Calculated results with some random noise added

wurtzite GaN [#186], nearest-neighbor Mn_Ga–Al_Ga pair; approximate DFT-HSE06; (+2/+1) CTL above the VBM 0.46 eV
β-SiC, nearest-neighbor P_Si–O_C pair; approximate DFT-HSE06; (+2/+1) CTL above the VBM 1.14 eV
monoclinic ZrO2, nearest-neighbor Si_Zr–Mg_Zr pair; approximate DFT-HSE06 (remark: the host may rearrange around Mg_Zr–Si_Zr(0)); (0/-2) CTL above the VBM 1.82 eV
rutile SnO2 [#136], nearest-neighbor Sb_Sn–Nb_Sn pair; approximate DFT-HSE06; (+2/+1) CTL above the VBM 2.77 eV
zinc-blende InP [F-43m], C on P's site next to a vacancy of In; approximate DFT-HSE06 (remark: C_P–v_In(0) can rearrange into a lower defect; C_P–v_In can rearrange into a lower defect); (0/-3) CTL above the VBM 1.04 eV
monoclinic ordered Hf0.5Zr0.5O2 [#7], nearest-neighbor H_i–Ta_Hf pair, compositionally ordered alloy; approximate DFT-HSE06; (-1/-2) CTL above the VBM 4.91 eV
HfSiO4 [I41/amd], P on Si's site next to Si on Hf's site; approximate DFT-HSE06 (remark: P_Si–Si_Hf(-4) may not be converged; P_Si–Si_Hf(-5) can rearrange into a lower defect; P_Si–Si_Hf(-5) may not be converged; the host may rearrange around P_Si–Si_Hf(-4)); (-4/-5) CTL above the VBM 6.05 eV
zinc blende GaAs [#216], nearest-neighbor Mg_Ga–Cu_Ga pair; approximate DFT-HSE06; (-2/-3) CTL above the VBM 1.15 eV